Estimated by a model fitted to DFT

When Ca on Si's site next to interstitial Li in alpha-quartz SiO2 [P3221] is calculated with ML-predicted HSE, the binding energy ((Ca<sub>Si</sub>-Li<sub>i</sub>)<sup>••</sup> from Ca<sub>Si</sub><sup>•</sup> + Li<sub>i</sub><sup>•</sup>, positive = bound) is 0.2 eV.
We ran ML-HSE on interstitial N next to interstitial O in wurtzite GaN [P63mc] and found that its binding energy ((N<sub>i</sub>-O<sub>i</sub>)<sup>•••</sup> from N<sub>i</sub><sup>••</sup> + O<sub>i</sub><sup>•</sup>, positive = bound) is 1.38 eV.